## Ga (010)–NaTaO₃ (120) (orthorhombic perovskite structure) interface
ML-r2SCAN+rVV10 results
remark: this method failed a lab check
work of separation: 0.71 J m⁻²

## La (111)–LiGaO₂ (010) (β-NaFeO2 structure) interface
ML-r2SCAN+rVV10 results
remark: this method failed a lab check
work of separation: 2.28 J m⁻²

## Pd (111)–B-terminated NbB₂ (0001) (aluminium diboride structure) interface
ML-r2SCAN+rVV10 results
remark: this method failed a lab check
work of separation: 4.04 J m⁻²

## Ir (001)–Ti-terminated Ti₂AlC (0001) (211 MAX structure) interface
ML-r2SCAN+rVV10 results
remark: this method failed a lab check
work of separation: 6.59 J m⁻²

## Mo (110)–IrO₂ (110) (rutile structure) interface
ML-r2SCAN+rVV10 results
remark: this method failed a lab check
work of separation: 4.10 J m⁻²

## Ni (111)–LaScO₃ (001) (orthorhombic perovskite structure) interface
ML-r2SCAN+rVV10 results
remark: this method failed a lab check
work of separation: 1.61 J m⁻²

## Fe (110)–NiSi (111) (MnP structure) interface
ML-r2SCAN+rVV10 results
remark: this method failed a lab check
work of separation: 3.98 J m⁻²

## Ga (010)–PbF₂ (111) (fluorite structure) interface
ML-r2SCAN+rVV10 results
remark: this method failed a lab check
work of separation: 0.53 J m⁻²

## RuAl(110) on Mo-ended MoC(0001) (tungsten carbide structure)
ML-r2SCAN+rVV10 results
remark: this method failed a lab check
work of separation: 4.88 J m⁻²

## Ca (111)–Ta₂O₅ (110) (B-type pentoxide structure) interface
ML-r2SCAN+rVV10 results
remark: this method failed a lab check
work of separation: 2.14 J m⁻²

## Li (110)–In₂O₃ (110) (bixbyite structure) interface
ML-r2SCAN+rVV10 results
remark: this method failed a lab check
work of separation: 2.54 J m⁻²

## Sn (100)–AlF₃ (011̄2) (rhombohedral trifluoride structure) interface
ML-r2SCAN+rVV10 results
remark: this method failed a lab check
work of separation: 0.28 J m⁻²

## Re (0001)–IrO₂ (110) (rutile structure) interface
ML-r2SCAN+rVV10 results
remark: this method failed a lab check
work of separation: 3.25 J m⁻²

## TiN (001)–Na₂O (110) (antifluorite structure) interface
ML-r2SCAN+rVV10 results
remark: this method failed a lab check
work of separation: 1.18 J m⁻²

## RuAl (110)–La-terminated La₂SiO₅ (010) (X1 oxyorthosilicate structure) interface
ML-r2SCAN+rVV10 results
remark: this method failed a lab check
work of separation: 1.10 J m⁻²

## Os (0001)–B-terminated ReB₂ (0001) (rhenium diboride structure) interface
ML-r2SCAN+rVV10 results
remark: this method failed a lab check
work of separation: 4.01 J m⁻²